Machine-learning estimates, not calculations

compound, method, remark, work of separation [J/m²]
cubic AuZn (110) on top of rhombohedral HgIn (10-14), estimated r²SCAN+rVV10, -, 1.54
Cmcm LaRh(001) on R-3m Sr2NBr(0001), estimated r²SCAN+rVV10, this method failed a lab check: work of separation, 0.6
trigonal PtSe2 (0001) on top of tetragonal Sr2TiO4 (001), estimated r²SCAN+rVV10, this method failed a lab check: work of separation, 0.44
WC-type MoP (10-10) on top of cubic LaZn (100), estimated r²SCAN+rVV10, -, 3.25
bcc Na (110) on top of TiSi2 (001) [Cmcm], estimated r²SCAN+rVV10, -, 1.06
Fm-3m Tl2PtCl6(110) on P41212 SiO2(100), estimated r²SCAN+rVV10, -, 1.15
orthorhombic Ru5Si3 (100) on top of orthorhombic KO (111), estimated r²SCAN+rVV10, this method failed a lab check: work of separation, 1.26
cubic Nb3Sn (111) on top of hexagonal BN (0001), estimated r²SCAN+rVV10, this method failed a lab check: work of separation, 0.57
Au (111)–C49-structured HfSi2 (111) interface, estimated r²SCAN+rVV10, "this method has passed no lab check, and failed one on pairs that react", 2.29
Cmcm VB(111) on P63mc KSnAs(10-10), estimated r²SCAN+rVV10, this method failed a lab check: work of separation, 1.38
fcc Ni (100) on top of cubic FeNi3 (100), estimated r²SCAN+rVV10, -, 5.9
hexagonal Ru (0001) on top of wurtzite-derived Zn2PN3 (100), estimated r²SCAN+rVV10, this method failed a lab check: work of separation, 1.88